Learned estimates of DFT results for possibly hypothetical materials.

Crystal; Symmetry; Functional; Real part of the relative permittivity at 633 nm
Fe2Ca; P63/mmc; ML-r2SCAN meta-GGA; -2.7